Estimates, from a fitted model

Columns: ML-estimated elastic stiffness constant C12 [GPa]; ML-estimated modulus of compression [GPa]; ML-estimated total thermal conductivity [W/(cm K)]
Ga3La: 41.6 67 0.224
Fe3Sb7: 34.8 89 0.0367
Yb3Sm4Al9C12: 76 136 0.0484
LaAgCs2H6: 14.5 21.1 0.0127
CdH2: 24.7 28.4 0.0370
RbMnCl3: 15.7 24.1 0.0117
SbCoNi: 115 143 0.228
Mn2Lu: 25.2 91 0.056
Ca3Fe2F12: 43.1 59 0.0333
In3Ta5Nd6Rb2O27: 103 131 0.0124
V0.18Cr2.82Si: 96 183 0.221
BaF3Rb: 22.0 38.0 0.0189
Rh3Co: 174 244 0.92
PdGd4O8: 113 152 0.0208
Pd0.66Co0.34: 114 182 0.83
Rh0.91Mo0.09: 165 268 0.55
BaLi0.93Cd12.07: 29.7 45.7 0.280
Fe0.9Mn0.1: 104 142 0.357
Ba0.48Sr0.52F2: 38.7 60 0.0355
W3Pb7 (Im-3m): 58 74 0.063
Sr0.92Ba0.08Te: 13.8 36.6 0.0331
ErOF: 104 145 0.053
PtErF5 (P4/n): 31.1 53 0.0173
BeSc6Si6CO24: 93 158 0.0500
Zn2Si0.4Ge0.6O4: 106 124 0.052
HoIr2B2C: 188 240 0.207